Estimated by a model fitted to DFT

diamond, Mg atom occupying a C site next to a N atom at an interstitial site
functional: ML-predicted HSE06
remark: shallow levels aren't counted
(+1/0) level measured from the valence band maximum: 1.66 eV

crystalline InGaZnO4, with Ga and Zn ordered in rows, complex of a niobium atom occupying a zinc site and titanium in place of one gallium atom
functional: estimated HSE06
binding energy (positive if they attract) (Nb_Zn(+3) + Ti_Ga(+1) → Nb_Zn–Ti_Ga(+4)): -0.71 eV